Machine-learning estimates (not first-principles results).

monoclinic CuWO3F2 [P21/m], (001) slab, from the bulk band edges by ML-HSE06 hybrid DFT -> ionization energy 9.60 eV
tetragonal BaSnN2 [P4/nmm], (101) slab, from the bulk band edges by ML-r2SCAN meta-GGA -> ionization energy 3.07 eV
Mg2PdBr6 [P21/c], (001) surface, from the bulk band edges by ML-HSE06 hybrid DFT -> ionization energy 7.57 eV
monoclinic ordered In0.5Al0.5F2 [C2/c], (30-1) slab, from the bulk band edges by ML-r2SCAN meta-GGA -> ionization energy 5.73 eV